Estimates from a network trained on simulations for materials that may not exist

## bilayer CrMnS3
ML-r2SCAN+rVV10 results
remark: this method failed a lab check
reversible work of separation per unit interface area: 0.383 J m⁻²

## bilayer LuOBr
ML-r2SCAN+rVV10 results
remark: this method failed a lab check
reversible work of separation per unit interface area: 0.272 J m⁻²

## bilayer MoMnTeO6
ML-r2SCAN+rVV10 results
remark: this method failed a lab check
reversible work of separation per unit interface area: 0.541 J m⁻²

## bilayer TiCu2S4
ML-r2SCAN+rVV10 results
remark: this method failed a lab check
reversible work of separation per unit interface area: 0.369 J m⁻²

## bilayer Ca3Cu2O4Br2
ML-r2SCAN+rVV10 results
remark: this method failed a lab check
reversible work of separation per unit interface area: 0.301 J m⁻²

## bilayer InOBr
ML-r2SCAN+rVV10 results
remark: this method failed a lab check
reversible work of separation per unit interface area: 0.214 J m⁻²

## bilayer Zn2Ga2Se5
ML-r2SCAN+rVV10 results
remark: this method failed a lab check
reversible work of separation per unit interface area: 0.307 J m⁻²

## bilayer MnSb2S4
ML-r2SCAN+rVV10 results
remark: this method failed a lab check
reversible work of separation per unit interface area: 0.329 J m⁻²

## bilayer YCl3
ML-r2SCAN+rVV10 results
remark: this method failed a lab check
reversible work of separation per unit interface area: 0.149 J m⁻²

## bilayer (BrO)2TeO4
ML-r2SCAN+rVV10 results
remark: this method failed a lab check
reversible work of separation per unit interface area: 0.318 J m⁻²

## bilayer Mn2NiSe4
ML-r2SCAN+rVV10 results
remark: this method failed a lab check
reversible work of separation per unit interface area: 0.471 J m⁻²

## bilayer BaTe
ML-r2SCAN+rVV10 results
remark: this method failed a lab check
reversible work of separation per unit interface area: 0.275 J m⁻²

## bilayer SnF4
ML-r2SCAN+rVV10 results
remark: this method failed a lab check
reversible work of separation per unit interface area: 0.472 J m⁻²

## bilayer CdF2
ML-r2SCAN+rVV10 results
remark: this method failed a lab check
reversible work of separation per unit interface area: 0.380 J m⁻²

## bilayer NbI2
ML-r2SCAN+rVV10 results
remark: this method failed a lab check
reversible work of separation per unit interface area: 0.240 J m⁻²

## bilayer CrAgP2Se6
ML-r2SCAN+rVV10 results
remark: this method failed a lab check
reversible work of separation per unit interface area: 0.262 J m⁻²